Surrogate-model predictions

- R-3c GaF3(01-12) on R-3m NaHF2(11-20): ML-predicted r²SCAN+rVV10 work of separation (WoS) 1.21 J m⁻²
- ZrSiS(001) (P4/nmm) on a C(110) (Fd-3m) substrate: ML-predicted r²SCAN+rVV10 (remark: this method failed a lab check: work of separation) work of separation (WoS) 1.46 J m⁻²
- Co(0001) on TaSi2(10−11) (C40 structure): ML-predicted r²SCAN+rVV10 (remark: this method has passed no lab check, and failed one on pairs that react) interfacial cleavage energy 3.91 J m⁻²
- Ti4O5(101) (I4/m) on a Ru7B3(0001) (P6_3mc) substrate: ML-predicted r²SCAN+rVV10 work of separation (WoS) 4.97 J m⁻²
- Fm-3m Pt(100) on Cmcm ScSi(010): ML-predicted r²SCAN+rVV10 work of separation (WoS) 4.62 J m⁻²
- TmTl(111) (Pm-3m) on a TaN(11-20) (P-6m2) substrate: ML-predicted r²SCAN+rVV10 work of separation (WoS) 3 J m⁻²
- Pnma PtSi(100) on Fm-3m Li2Te(111): ML-predicted r²SCAN+rVV10 (remark: this method failed a lab check: work of separation) work of separation (WoS) 0.79 J m⁻²
- HfO2(111) (Fm-3m) on a KLaTe2(0001) (R-3m) substrate: ML-predicted r²SCAN+rVV10 work of separation (WoS) 0.26 J m⁻²
- P6/mmm YGa2(11-20) on P63/mmc Mo2GaC(0001): ML-predicted r²SCAN+rVV10 work of separation (WoS) 3.9 J m⁻²
- V3B2(201) (P4/mbm) on a NbRh3(100) (Pm-3m) substrate: ML-predicted r²SCAN+rVV10 work of separation (WoS) 5.1 J m⁻²
- P-6m2 NbN(10-10) on R-3m KNdTe2(10-11): ML-predicted r²SCAN+rVV10 (remark: this method failed a lab check: work of separation) work of separation (WoS) 0.46 J m⁻²
- Ag(111) coating on OsO2(110): ML-predicted r²SCAN+rVV10 (remark: this method has passed no lab check, and failed one on pairs that react) interfacial cleavage energy 1.44 J m⁻²